These calculated values have been blurred a little, so none is exact

## alpha-Al2O3, Ca on the Al site paired with a H_i interstitial
approximate HSE06 results
binding energy (attraction positive) for Ca_Al(+1) + H_i(+1) → Ca_Al–H_i(+2): -0.12 eV

## monoclinic HfO2, S on O's site next to Sr on Hf's site
approximate HSE06 results
remark: the host may rearrange around Sr_Hf(0)
binding energy (positive if they attract) (between neutral defects): 3.08 eV